# Approximate values from a learned model for materials that may not exist

At the ML-r2SCAN meta-GGA level, amorphous SiO2/HfO2 with a mixed-oxide dipole layer (75% Sn, 25% Sr) (remark: a learned potential made the glass; this method failed a lab check; the HfO2 is largely crystalline) shows a threshold shift of -0.348 V.

At the ML-r2SCAN with HSE06 band edges level, AuIn2 on AlP(001) (remark: this method failed a lab check) shows an electron barrier of 0.92 eV.

According to ML-r2SCAN+rVV10 with HSE06 band edges, 1L-α-In2Se3 (octahedral In down) contacted by As(01-12) (remark: this method failed a lab check) has an electron barrier of -0.33 eV.

According to ML-r2SCAN+rVV10, the (01-1) surface of NaGa3Se7 [P-1] has a surface energy of 0.23 J/m².

According to ML-r2SCAN+rVV10, glassy Zr10Te90 (remark: a learned potential made the glass) has a Young's modulus of 20.4 GPa.

At the ML-r2SCAN with HSE06 band edges level, Ho on Sr's site in Sr3Ta6Si4O26 [P-62m] (in the growth that favours it most) (remark: further charges may be stable) shows a formation energy with Fermi level in mid gap of -0.27 eV.

According to ML-r2SCAN+rVV10 with HSE06 band edges, 1L-GaTe contacted by Rh(100) (remark: this method failed a lab check) has an electron barrier of 0.90 eV.

According to ML-r2SCAN meta-GGA, a dilute Ir solute in Mn [P4132] has a heat of solution from its element of -1.09 eV.

At the ML-r2SCAN+rVV10 level, rhombohedral perovskite-type LaAlO3(10−14) with a Sn(100) overlayer (remark: this method failed a lab check) shows a work of separation of 0.75 J/m².

At the ML-r2SCAN+rVV10 level, a PdCu3(110) (Pm-3m)/GaSb(100) (F-43m) stack (remark: this method failed a lab check) shows a work of separation of 2.50 J/m².

According to ML-r2SCAN+rVV10 with HSE06 band edges, Fm-3m Ba2MgWO6(100) on I4mm Pb2ZrTiO6(110) [perovskite (100)] has a valence offset (film less substrate) of -1.20 eV.

At the ML-r2SCAN+rVV10 level, C15H21N2S [P-1] shows a hole mass of 8.8 m_e.

At the ML model of a dielectric-dependent hybrid + SOC level, AgTa0.25Nb0.75O3/BiScO3 on Ba0.5Sr0.5HfO3(001) (remark: this method failed a lab check) shows a hole barrier from the first layer into the second of 0.12 eV.

At the ML-r2SCAN meta-GGA level, Rb3ScTa2O8 [No. 2] shows an estimated band gap of 4.84 eV.

At the ML-r2SCAN meta-GGA level, glassy 49.7ZnO-37.3SiO2-13Al2O3 (mol%) (remark: a learned potential made the glass) shows a static dielectric constant of 8.2.

At the ML-r2SCAN meta-GGA level, glassy La0.48Si0.48Al0.04O1.001N0.493 (remark: a learned potential made the glass) shows an estimated gap with tail states of 3.16 eV.

According to ML-r2SCAN+rVV10, amorphous Ge34P8Te39S19 (remark: a learned potential made the glass) has a formation energy of -0.01 eV/atom.

At the ML-r2SCAN meta-GGA level, BaO2 [No. 205] (at 300 K) shows an isotopically pure lattice thermal conductivity of 2.55 W/(m K).

According to ML-r2SCAN+rVV10 on a learned potential's paths, Si migration by the vacancy mechanism in PdSi4Se8 [P-4] (charge: 3, path: the easiest) has a migration barrier of 1.07 eV.

At the ML-r2SCAN+rVV10 with HSE06 band edges level, Al on Bi's site in Bi2S3 [P-1] (in the growth that favours it most) (remark: further charges may be stable) shows a formation energy with Fermi level in mid gap of 1.01 eV.

According to ML-r2SCAN+rVV10, Fm-3m Rh(110) on R-3m Ba3V2O8(0001) (remark: this method failed a lab check) has a work of separation of 1.07 J/m².

At the ML-r2SCAN meta-GGA level, Ca3CrTa3N8 [No. 166] shows a formation energy of -1.31 eV per atom.

At the ML-r2SCAN meta-GGA level, AgAu6Sb [No. 69] shows a formation energy of 0.05 eV per atom.

At the ML-r2SCAN+rVV10 level, BaAu2La2 [No. 141] (remark: without LO-TO splitting) shows a highest zone-center phonon frequency of 123 cm⁻¹.

At the ML-r2SCAN meta-GGA level, a (0 1 2)-oriented Mn2ScO6 surface [No. 60] shows a work function of 6.70 eV.

At the ML-r2SCAN meta-GGA level, glassy Ge32Te28S40 (remark: a learned potential made the glass) shows a static dielectric constant of 11.9.

At the ML-r2SCAN+U+rVV10 level, a (0 0 1)-oriented Cu2GeO5 surface [No. 11] shows an ionization potential of 7.89 eV.

According to ML-r2SCAN+rVV10, BaCu2SnSeTe3 [No. 1] (at 300 K) has an isotopically pure lattice thermal conductivity of 0.77 W/(m K).

According to ML-r2SCAN meta-GGA, a dilute Si dopant in body-centered cubic Nb has a heat of solution from its element of -1.10 eV.

At the ML-r2SCAN meta-GGA level, AgGaO2 [P63/mmc] shows a shear modulus of 47.9 GPa.

According to ML-r2SCAN+rVV10 with HSE06 band edges, 1L-Bi2Se3 contacted by Mo(110) (remark: this method failed a lab check) has an electron barrier of -0.48 eV.

According to ML-r2SCAN meta-GGA, amorphous SiO2/HfO2 with a dipole layer of Gd oxide (3.6×10¹⁴ cations/cm²) (remark: a learned potential made the glass; this method failed a lab check; the HfO2 is largely crystalline) has a threshold shift of -0.446 V.